Estimates for ideal, clean interfaces

Formula, Theory, Ideal work of separation [J/m^2]
hexagonal Os(0001) covered by cubic AuZn(100), ML-estimated r²SCAN+rVV10, 3.66